# Estimates from a network trained on simulations for real and hypothetical materials

ML-r2SCAN with HSE06 band edges run on Li7NbO6 in R3, point defect Pd_Li, at the defect's most favorable μ limit (remark: further charges may be stable) finished: formation energy with the Fermi level at midgap = 2.01 eV
ML-r²SCAN run on CsYCr2O8 in P-3m1 (remark: without LO-TO splitting) finished: ω_max(Γ) = 1025 cm-1
ML-r2SCAN+rVV10 run on fluorite-structured BaF2(111) with a Pt(001) overlayer (remark: this method failed a lab check) finished: work of separation = 0.61 J m⁻²
ML-HSE06 + SOC run on SiGe (31.25% Ge)/SiGe (37.5% Ge) (substrate: Ge(001)) (remark: this method failed a lab check) finished: band offset VBM(Si0.6875Ge0.3125) − VBM(Si0.625Ge0.375) = -0.03 eV